# Predictions of a model fitted to DFT for possibly hypothetical materials

Formula  Symmetry  Functional  n_∞
Bi3YS6  No. 11  ML-r²SCAN+rVV10 shifted to the HSE06 gap  3.10
CsKGaAg2Cl7  No. 11  ML-r²SCAN+rVV10 shifted to the HSE06 gap  1.76
AuInGeSe3  No. 157  ML-r²SCAN shifted to the HSE06 gap  3.45
NaLaCdWO6  P1  ML-r²SCAN shifted to the HSE06 gap  2.09
ZrSb(VO4)3  No. 161  ML-r²SCAN shifted to the HSE06 gap  1.91
CoSc2SnO6  R3  ML-r²SCAN+U shifted to the HSE06 gap  2.02
Rb3AlAs2  No. 72  ML-r²SCAN+rVV10 shifted to the HSE06 gap  2.51
NaBiSnS3  P21/m  ML-r²SCAN shifted to the HSE06 gap with spin–orbit coupling  3.27
BaLaCl5  No. 178  ML-r²SCAN+rVV10 shifted to the HSE06 gap  1.82
AsOBr3  Pnma  ML-r²SCAN+rVV10 shifted to the HSE06 gap  1.97
Na3Sc2IrO6  No. 12  ML-r²SCAN shifted to the HSE06 gap  1.99
BeP3O9  No. 19  ML-r²SCAN shifted to the HSE06 gap  2.10
SrPbZn2F8  No. 6  ML-r²SCAN shifted to the HSE06 gap with spin–orbit coupling  1.62
BaCaZnSb2  No. 2  ML-r²SCAN+rVV10 shifted to the HSE06 gap  3.32
K3Ba3V2O12  No. 2  ML-r²SCAN shifted to the HSE06 gap  1.74
Pt4Br7ClF8  No. 43  ML-r²SCAN+rVV10 shifted to the HSE06 gap  2.34
Cu2PbB2O6  No. 14  ML-r²SCAN+U shifted to the HSE06 gap  1.93
Pu2IClO2  No. 12  ML-r²SCAN+rVV10 shifted to the HSE06 gap  2.15
LiLuW2O8  No. 13  ML-r²SCAN shifted to the HSE06 gap  2.09
Ra3SbN  No. 194  ML-r²SCAN+rVV10 shifted to the HSE06 gap  2.95
CsMgAlP2  No. 12  ML-r²SCAN+rVV10 shifted to the HSE06 gap  2.49
C20F12N2O4Ca  No. 2  ML-r²SCAN+rVV10 shifted to the HSE06 gap  1.83
Ag2Co2TiS6  No. 12  ML-r²SCAN shifted to the HSE06 gap  3.47
SrMgNi3O8  No. 152  ML-r²SCAN+U shifted to the HSE06 gap  2.33
Pu2Hf2TiNiO11  No. 9  ML-r²SCAN shifted to the HSE06 gap  2.15
CsCu(N3)4  No. 15  ML-r²SCAN shifted to the HSE06 gap  1.86
CsBiH  No. 12  ML-r²SCAN+rVV10 shifted to the HSE06 gap  2.72
CaZr(AsO4)2  No. 119  ML-r²SCAN shifted to the HSE06 gap  1.86
Mg2Mn3P3O14  No. 176  ML-r²SCAN+U shifted to the HSE06 gap  1.79
Na2SrMgAs2  No. 26  ML-r²SCAN shifted to the HSE06 gap  2.74
Ra10Sc5Mn2Co3O20  No. 143  ML-r²SCAN shifted to the HSE06 gap  2.12
Na2La2Ti2GeO10  No. 139  ML-r²SCAN shifted to the HSE06 gap  2.00